| Crystal | Symmetry | System | Functional | Remark | Result |
|---|---|---|---|---|---|
| interface between K and AlAs(001) | - | - | ML-r²SCAN with HSE06 band edges | this method failed a lab check | ΦBn 0.92 eV |
| Rb3Sc2SbTe6 | P4_1 | - | ML-r²SCAN+rVV10 | - | hole mass 1.34 m₀ |
| Ni(111) on ZrC(001) | - | - | ML-r²SCAN+rVV10 | this method failed a lab check | W_sep 3.15 J m⁻² |
| Zr2ON2 | Pnma | (110) surface | ML-DFT-PBEsol | - | surface energy γ 1.32 J m⁻² |
| RuAl(110) on TiO2-terminated BaTiO3(001) | - | - | ML-r²SCAN+rVV10 | this method failed a lab check | W_sep 1.97 J m⁻² |
| Ca2GaAg6Ge3 | P1 | (1-11) surface | ML-DFT-r2SCAN | - | WF 4.05 eV |
| SrV2O6 (strontium metavanadate) | Pbcn | - | ML-r²SCAN+rVV10 | - | B0 109 GPa |
| Nd2CuGeBiS7 | P4mm | (114) surface | ML-DFT-r2SCAN | - | surface energy γ 0.52 J m⁻² |